Estimated by a model fitted to DFT

* cubic RuS2 (100) on an orthorhombic CaTiO3 (010) substrate: surrogate r²SCAN+rVV10 work of separation 0.8 J/m2
* La (001)–Ta-terminated Ta2B (001) (CuAl2 structure) interface: surrogate r²SCAN+rVV10 (remark: this method has passed no lab check, and failed one on pairs that react) work of separation 2.5 J/m2
* rhombohedral NiCl2 (0001) on a hexagonal CdS (10-10) substrate: surrogate r²SCAN+rVV10 work of separation 0.2 J/m2
* hexagonal MoN (11-20) on an orthorhombic ZrSi (001) substrate: surrogate r²SCAN+rVV10 work of separation 3.8 J/m2
* orthorhombic Ag3Sn (100) on a hexagonal YGa2 (0001) substrate: surrogate r²SCAN+rVV10 work of separation 2.2 J/m2
* P63/mmc Ho(10-10) on Fd-3m YNi2(100): surrogate r²SCAN+rVV10 work of separation 3.1 J/m2
* cubic Li2Te (110) on a paraelectric BaAl2O4 (0001) substrate: surrogate r²SCAN+rVV10 work of separation 1.1 J/m2
* cubic LuS (100) on an orthorhombic Cr3C2 (100) substrate: surrogate r²SCAN+rVV10 work of separation 2.9 J/m2
* P-31m Ta2N(0001) on Pm-3m Cu3Au(111): surrogate r²SCAN+rVV10 work of separation 4.2 J/m2
* trigonal CaMg2Sb2 (0001) on a trigonal SrZn2P2 (0001) substrate: surrogate r²SCAN+rVV10 work of separation 0.9 J/m2
* orthorhombic PtSi (011) on a NaCl-type ErAs (100) substrate: surrogate r²SCAN+rVV10 work of separation 1.5 J/m2
* P42/mnm NiF2(110) on Pnnm FeSe2(101): surrogate r²SCAN+rVV10 work of separation 0.4 J/m2
* monoclinic Nb6C5 (021) on a bcc V (100) substrate: surrogate r²SCAN+rVV10 work of separation 4.3 J/m2
* Cmcm FeAl6(111) on Fm-3m Pt(100): surrogate r²SCAN+rVV10 work of separation 5.2 J/m2
* cubic LiI (100) on an orthorhombic SrCaGe (001) substrate: surrogate r²SCAN+rVV10 work of separation 0.6 J/m2
* hexagonal LaGa2 (10-11) on a tetragonal FePd (001) substrate: surrogate r²SCAN+rVV10 work of separation 2.9 J/m2
* cubic RuAl (110) on an orthorhombic NiFe2O4 (100) [spinel (110)] substrate: surrogate r²SCAN+rVV10 (remark: this method failed a lab check: work of separation) work of separation 2.2 J/m2
* hexagonal Tc (0001) on a cubic Mo3Ge (100) substrate: surrogate r²SCAN+rVV10 work of separation 4.4 J/m2
* Cd (0001)–Li3PO4 (010) (lithiophosphate structure) interface: surrogate r²SCAN+rVV10 (remark: this method failed a lab check: a work of adhesion's change between two substrates) work of separation 0.4 J/m2
* hexagonal TaB2 (0001) on a hexagonal CuS (0001) substrate: surrogate r²SCAN+rVV10 work of separation 4.3 J/m2
* tetragonal NbAs (103) on a tetragonal Ta2Ni (211) substrate: surrogate r²SCAN+rVV10 work of separation 3.8 J/m2
* trigonal BaMg2As2 (0001) on a cubic AlP (111)B substrate: surrogate r²SCAN+rVV10 work of separation 0.7 J/m2
* tetragonal AgYTe2 (100) on a rhombohedral BaGeF6 (01-12) substrate: surrogate r²SCAN+rVV10 work of separation 0.7 J/m2
* Mg(0001) on V-ended V2AlC(0001) (211 MAX structure): surrogate r²SCAN+rVV10 (remark: this method has passed no lab check, and failed one on pairs that react) work of separation 2.7 J/m2